Rough figures, taken from calculations and perturbed at random

Calculations on the Al_C-O_C complex in cubic diamond (C) with approximate HSE06 yield an energy of the -1/-2 transition above the valence band top of 5.18 eV.
With approximate HSE06, we obtain for N on O's site next to Si on Zr's site in monoclinic ZrO2 in P21/c a transition level for +2/-1 relative to the VBM of 2.04 eV.
Calculations on the nearest-neighbour configuration of Ga occupying one Sn site and Zn at a site normally held by Sn in rutile SnO2 with approximate HSE06 (remark: the host may rearrange around Ga_Sn–Zn_Sn(0); the host may rearrange around Ga_Sn–Zn_Sn(-1)) yield a 0/-1 level relative to the VBM of 1.57 eV.
Calculations on Ga occupying one Mg site next to Ga at a site normally held by Mg in rock-salt MgO with approximate HSE06 yield a position of the 0/-2 level above the VBM of 5.7 eV.
Calculations on the C_Al-C_Al pair in α-Al2O3 in R-3c with approximate HSE06 (remark: C_Al–C_Al(-4) may not be converged; C_Al–C_Al(-6) may not be converged) yield a E(-4/-6) − E_VBM of 7.06 eV.
Calculations on Al on Y's site next to Hf on Y's site in bixbyite Y2O3 with approximate HSE06 yield a transition level above valence band (0/-1) of 5.11 eV.
Calculations on a nearest-neighbor pair of a V_Ga vacancy and magnesium in place of one gallium atom in zinc-blende GaAs in F-43m with approximate HSE06 (remark: Mg_Ga–v_Ga can rearrange into a lower defect) yield an energy of the -2/-3 transition above the valence band top of 0.54 eV.
With approximate HSE06, we obtain for a nearest-neighbor pair of N substituting for O and La substituting for Hf in zircon-type HfSiO4 (remark: La_Hf–N_O(+1) has rearranged away from the named sites; the host may rearrange around La_Hf–N_O(+1); the host may rearrange around La_Hf–N_O(+3)) a +3/+1 ionization level above the VBM of 0.98 eV.
With approximate HSE06, we obtain for a vacancy of La next to interstitial H in hexagonal La2O3 a (-2/-4) level measured from the valence band maximum of 4.04 eV.
Calculations on a single Si atom replacing C as a nearest neighbour of Ga occupying one Si site in 4H-SiC with approximate HSE06 (remark: Ga_Si–Si_C can rearrange into a lower defect) yield a location of ε(0/-1) above the valence band edge of 1.16 eV.
With approximate HSE06, we obtain for one N atom in place of a host O atom paired with Hf occupying one Si site at nearest-neighbour distance in quartz (SiO2) in P3221 a ε(0/-1) referenced to the valence band edge of 3.59 eV.
Calculations on Ca substituting for Ga beside C in place of one Ga atom in wurtzite GaN with approximate HSE06 yield a transition level for +1/0 relative to the VBM of 0.91 eV.
With approximate HSE06, we obtain for a vacancy on the O sublattice paired with La on the Hf sublattice at nearest-neighbour distance in monoclinic HfO2 (remark: at or just beyond a band edge in HSE06) a E(-2/-3) − E_VBM of 5.98 eV.
Calculations on B on Be's site next to a vacancy of O in wurtzite BeO with approximate HSE06 (remark: B_Be–v_O(-3) can rearrange into a lower defect; B_Be–v_O(-5) can rearrange into a lower defect; B_Be–v_O(-5) is lower with its parts further apart; some electrons of B_Be–v_O(-5) may be the host's own; B_Be–v_O(-5) may not be converged; B_Be–v_O can rearrange into a lower defect) yield a position of the -3/-5 level above the VBM of 9 eV.
With approximate HSE06, we obtain for Zn substituting for Cu and the H_i defect side by side in Cu2O in Pn-3m an energy of the +1/0 transition above the valence band top of 0.7 eV.
Calculations on the nearest-neighbour pair of substitutional N on the P site and the O_P substitutional defect in zinc-blende GaP in F-43m with approximate HSE06 yield a transition level above valence band (0/-1) of 1.41 eV.